Predictions of a model fitted to DFT for known or invented materials (not first-principles results).

formula, symmetry, case, functional, work function [eV]
Pd3InB, Pm-3m, (110) surface, ML-r2SCAN, 4.40
cubic Mo₃PtN(221) slab, Pm3̄m, -, ML-r2SCAN, 4.25
tetragonal Y₂ScAs₂(201) slab, P4/mbm, -, ML-r2SCAN, 3.31
hexagonal TmNiAl(101̄0) slab, P6̄2m, -, ML-r2SCAN, 3.17
rhombohedral Ru₂Pd₃(011̄2) slab, R3̄m, -, ML-r2SCAN, 4.97
rhombohedral AcPaHf₂N₄(101̄7) slab, R3̄m, -, ML-r2SCAN, 2.48
tetragonal Ti₃Ga₂(110) slab, P4/mbm, -, ML-r2SCAN, 4.12
rhombohedral Ru₂O₃F₃(101̄4) slab, R3̄m, -, ML-r2SCAN, 6.41
orthorhombic CuCo₅Ga₆(112) slab, Immm, -, ML-r2SCAN, 4.76
CaMgGe2, Pnma, (101) surface, ML-r2SCAN, 2.97
tetragonal ThGe(001) slab, I4₁/amd, -, ML-r2SCAN+rVV10, 3.07
B5Pt, P-3m1, (0001) surface, ML-r2SCAN, 5.03
cubic Nb₃N(111) slab, Pm3̄n, -, ML-PBEsol, 3.96
HfNb5C4, C2/m, (110) surface, ML-r2SCAN, 3.45
tetragonal NaMg₄Pd₅(107) slab, I4̄m2, -, ML-r2SCAN, 3.73
tetragonal Nb₂Ti(105) slab, I4/mmm, -, ML-r2SCAN, 4.07
Pm3TlN, Pm-3m, (210) surface, ML-r2SCAN+rVV10, 2.97
hexagonal Y₃Te₄(112̄0) slab, P6₃/m, -, ML-r2SCAN, 3.83
rhombohedral Ca₂Ni₆Sb(011̄5) slab, R3̄m, -, ML-r2SCAN, 3.45
monoclinic Ba₈Fe₃N₈(110) slab, C2/m, -, ML-r2SCAN+D4, 2.15
Ca2Pt, Pnma, (121) surface, ML-r2SCAN, 2.92
tetragonal Zn₂NiReO₆(310) slab, I4/m, -, ML-r2SCAN, 4.84
tetragonal FeCoGa(101) slab, I4mm, -, ML-r2SCAN, 4.34
orthorhombic Ga₈Co₉Cu₃Ge₃Sb₈(110) slab, Pmn2₁, -, ML-r2SCAN, 4.57
cubic Ca₄Rh₇P₆(111) slab, Im3̄m, -, ML-r2SCAN, 3.50
monoclinic Au₂Hf₂O₅(102̄) slab, P2₁/c, -, ML-r2SCAN+rVV10, 5.47
tetragonal Zr₂Zn(211) slab, I4/mcm, -, ML-r2SCAN, 3.93
orthorhombic SrCa₂Ag(001) slab, Cmcm, -, ML-r2SCAN, 2.74
monoclinic ScHf₂N₃(021) slab, C2/m, -, ML-r2SCAN, 2.33
cubic PtCa₇(100) slab, P4̄3m, -, ML-LDA, 2.89
Ti5Si3N, P63/mcm, (10-10) surface, ML-PBEsol, 4.62
monoclinic Nb₅C₂(101̄) slab, C2/c, -, ML-r2SCAN, 3.49